Estimates for ideal, clean interfaces

Calculations on P41212 SiO2(001) on Pna21 CdP2(010) with ML-estimated r2SCAN+rVV10 yield a work of interfacial separation of 1.78 J/m². Calculations on the LaPt₂(111)/Au(100) interface with ML-estimated r2SCAN+rVV10 yield a work of interfacial separation of 2.84 J/m². Calculations on Ti(0001) on TiSi2(010) (C54 structure) with ML-estimated r2SCAN+rVV10 (remark: this method has passed no lab check, and failed one on pairs that react) yield a work of separation (WoS) of 4.17 J/m². With ML-estimated r2SCAN+rVV10, we obtain for the MoP₂(010)/ScSe(100) interface a work of interfacial separation of 1.41 J/m². With ML-estimated r2SCAN+rVV10, we obtain for the Pt(111)/Ca-terminated CaSnO₃(010) interface (remark: this method failed a lab check: a work of adhesion's change between two substrates) a work of separation (WoS) of 1.24 J/m². Calculations on the CsAgO(101)/TiO₂(101) [I4₁/amd] interface with ML-estimated r2SCAN+rVV10 yield a work of interfacial separation of 0.46 J/m². Calculations on the Fe₃Al₂Si₄(010)/BaMgF₄(010) interface with ML-estimated r2SCAN+rVV10 (remark: this method failed a lab check: work of separation) yield a work of interfacial separation of 0.59 J/m². Calculations on the Ta₃B₂(111)/NiSb(0001) interface with ML-estimated r2SCAN+rVV10 yield a work of interfacial separation of 4.27 J/m². With ML-estimated r2SCAN+rVV10, we obtain for the InTe(100)/BaAg₅(10-10) interface a work of interfacial separation of 1.29 J/m². With ML-estimated r2SCAN+rVV10, we obtain for the VN(100)/PtSb(10-10) interface a work of interfacial separation of 0.89 J/m². Calculations on the TiAl₃(101)/MgWO₄(110) interface with ML-estimated r2SCAN+rVV10 (remark: this method failed a lab check: work of separation) yield a work of interfacial separation of 1.66 J/m². With ML-estimated r2SCAN+rVV10, we obtain for the YMg(111)/NdTe(100) interface a work of interfacial separation of 1.29 J/m². With ML-estimated r2SCAN+rVV10, we obtain for Pnma Cr3C2(001) on Pm-3m FeNi3(110) a work of interfacial separation of 5 J/m². With ML-estimated r2SCAN+rVV10, we obtain for the Cr(100)/AlAs(110) interface (remark: this method failed a lab check: work of separation) a work of interfacial separation of 2.03 J/m². With ML-estimated r2SCAN+rVV10, we obtain for the Pt(110)/Pd(111) interface a work of interfacial separation of 3.62 J/m². Calculations on the CrO₂(100)/CrN(100) interface with ML-estimated r2SCAN+rVV10 (remark: this method failed a lab check: work of separation) yield a work of interfacial separation of 1.83 J/m².